At the ML-r²SCAN level, monoclinic Y4GaTeSe2 (No. 10) shows a transverse speed of sound of 2.7 km/s.
According to ML-r²SCAN, triclinic SrCuMg(VO4)2 (No. 2) has a transverse speed of sound of 3.2 km/s.
At the ML-r²SCAN level, Y3Sc6Al2BiC4 (Cmcm) shows a transverse speed of sound of 3.8 km/s.
According to ML-r2SCAN+rVV10, monoclinic Ra4As9PPd (No. 10) has a transverse speed of sound of 1.6 km/s.